Surrogate-model predictions

A nearest-neighbor pair of an extra, interstitial F atom and substitutional Ag on the Si sublattice in silicon was studied in estimated HSE06, where its energy gain upon Ag_Si(0) + F_i(+1) → Ag_Si–F_i(+1) equals 0.76 eV.